Machine-learning estimates, not calculations

## Sn (100)/andalusite-type Al2SiO5 (001)
ML-predicted r2SCAN+rVV10 results
remark: this method failed a lab check: a work of adhesion's change between two substrates
work of separation: 0.55 J m-2

## Ti3Al (10-10) (P6_3/mmc) grown on Sc3InN (100) (Pm-3m)
ML-predicted r2SCAN+rVV10 results
work of separation: 3.09 J m-2